Machine-learning estimates, not calculations

- Ti8C5(01-12) (R-3m)/CaTe(100) (Fm-3m) interface: ML-estimated r2SCAN+rVV10 (remark: this method failed a lab check: work of separation) work of separation W_sep 1.01 J/m2